Estimates, from a fitted model

# ML-estimated phononic thermal conductivity [W/mK]
TeSeSi | 2.57
Nb0.86Ru0.9Ir0.1Sb | 6.6
TaZnSn (F-43m) | 3.16
Yb$_{0.94}$Al$_{0.01}$Os$_{3.99}$Sb$_{12.07}$ | 1.50
LaGeS$_3$ | 1.47
Ca3.7Ho0.3Bi3 | 0.95
Ga$_{0.2077}$Rh$_{0.4623}$Se$_2$ | 4.08
Eu$_{0.98}$Fe$_4$Ge$_{11.3552}$Si$_{0.7248}$ | 2.56